Task: estimate the ML-DFT-r2SCAN result for amorphous Ti27.3Si6O66.7 (remark: a learned potential made the glass).
Answer: estimated band gap including tail states 2.82 eV

Q: What does ML-DFT-HSE06 give for amorphous Al–Si–Sr–O (30.4 at.% Al, 5.9 at.% Si, 3.2 at.% Sr and 60.6 at.% O) (remark: a learned potential made the glass)?
A: The estimated band gap including tail states is 5.28 eV.

Task: estimate the ML-DFT-HSE06 result for amorphous GaSiS (atomic ratio Ga:Si:S = 14:33:53) (remark: a learned potential made the glass).
Answer: estimated Eg (without band tails) 2.71 eV

Q: What does ML-DFT-HSE06 give for amorphous Al67Sc30Sb3 oxide (remark: a learned potential made the glass)?
A: The estimated band gap including tail states is 5.14 eV.

Q: What does ML-r²SCAN+D3 give for amorphous GaSiS (atomic ratio Ga:Si:S = 17:30:53) (remark: a learned potential made the glass)?
A: The estimated Eg (without band tails) is 2.14 eV.

Q: What does ML-DFT-HSE06 give for amorphous Se74Al26 oxynitride with 7% N (remark: a learned potential made the glass)?
A: The estimated band gap including tail states is 4.13 eV.

Task: estimate the ML-DFT-HSE06 result for amorphous La–Si–O–N (27.8 at.% La, 12.5 at.% Si, 45.3 at.% O and 14.3 at.% N) (remark: a learned potential made the glass).
Answer: estimated band gap including tail states 3.95 eV

Task: estimate the ML-DFT-r2SCAN result for amorphous Y–Si–Ta–O–N (20.1 at.% Y, 10.3 at.% Si, 7.6 at.% Ta, 46.5 at.% O and 15.5 at.% N) (remark: a learned potential made the glass).
Answer: estimated band gap including tail states 3.18 eV

Q: What does ML-DFT-HSE06 give for amorphous Mg55S39La6 oxide (remark: a learned potential made the glass)?
A: The estimated band gap including tail states is 5.53 eV.

Task: estimate the ML-DFT-HSE06 result for amorphous Ta–Si–Al–O (12.5 at.% Ta, 11.1 at.% Si, 9.2 at.% Al and 67.2 at.% O) (remark: a learned potential made the glass).
Answer: estimated band gap including tail states 4.89 eV

Task: estimate the ML-DFT-HSE06 result for amorphous GeAsTe (atomic ratio Ge:As:Te = 32:11:57) (remark: a learned potential made the glass).
Answer: estimated Eg (without band tails) 1.26 eV

Q: What does ML-DFT-HSE06 give for amorphous Si–Ta–Mg–O–N (24.2 at.% Si, 8.8 at.% Ta, 2.1 at.% Mg, 50 at.% O and 14.9 at.% N) (remark: a learned potential made the glass)?
A: The estimated band gap including tail states is 3.59 eV.

Task: estimate the ML-r²SCAN+D3 result for amorphous GaGeSbSe (atomic ratio Ga:Ge:Sb:Se = 15:10:20:55) (remark: a learned potential made the glass).
Answer: estimated Eg (without band tails) 1.58 eV

Q: What does ML-DFT-HSE06 give for amorphous Si–Y–La–Sc–O (25.5 at.% Si, 5.2 at.% Y, 2.8 at.% La, 1.4 at.% Sc and 65.1 at.% O) (remark: a learned potential made the glass)?
A: The estimated band gap including tail states is 5.87 eV.

Q: What does ML-DFT-HSE06 give for amorphous Si–Ti–O–N (31.1 at.% Si, 3.5 at.% Ti, 58.3 at.% O and 7.2 at.% N) (remark: a learned potential made the glass)?
A: The estimated band gap including tail states is 3.74 eV.

Task: estimate the ML-DFT-HSE06 result for amorphous GaSiSeS (atomic ratio Ga:Si:Se:S = 4:12:73:11) (remark: a learned potential made the glass).
Answer: estimated Eg (without band tails) 2.29 eV